ML estimates

When Al3Au5Sr2 in C2/c is calculated with ML-r²SCAN, the unscreened plasma frequency is 3.47 eV. When Pd2BaS in P21/c is calculated with ML-r²SCAN, the unscreened plasma frequency is 0.96 eV. We ran ML-r²SCAN on CrTiAs in F-43m and found that its unscreened plasma frequency is 3.03 eV. When ordered Hf0.5Zr0.5Ni in P4/mmm is calculated with ML-r²SCAN, the unscreened plasma frequency is 5.10 eV. We ran ML-r²SCAN on Fe3Sr4O10 in I4/mmm and found that its unscreened plasma frequency is 2.65 eV. We ran ML-r²SCAN on Ti3InB2 in P63/mmc and found that its unscreened plasma frequency is 3.46 eV. When Pt3IrSc2Si4 in P-4m2 is calculated with ML-r²SCAN, the unscreened plasma frequency is 3.99 eV. We ran ML-r²SCAN on YC in P2_1/c and found that its unscreened plasma frequency is 1.75 eV. We ran ML-r²SCAN on Co2RuIr2 in P-3m1 and found that its unscreened plasma frequency is 6.21 eV. We ran ML-r²SCAN on Pd2RhLa3Ge3 in P312 and found that its unscreened plasma frequency is 2.56 eV. When Nb3Sr4Ba3Ge6 in Cm is calculated with ML-r²SCAN+rVV10, the unscreened plasma frequency is 1.25 eV. When Zr2CoSi4Ni2Rh in P4/mmm is calculated with ML-r²SCAN, the unscreened plasma frequency is 3.54 eV. When Ti4IrAu in P4/mmm is calculated with ML-r²SCAN, the unscreened plasma frequency is 3.49 eV. We ran ML-r²SCAN on AlMnSc2 in P4/mmm and found that its unscreened plasma frequency is 3.99 eV. When B2AlN in P6_3/mmc is calculated with ML-r²SCAN, the unscreened plasma frequency is 4.09 eV. We ran ML-r²SCAN on Al5Mo4 in I4/mmm and found that its unscreened plasma frequency is 3.41 eV.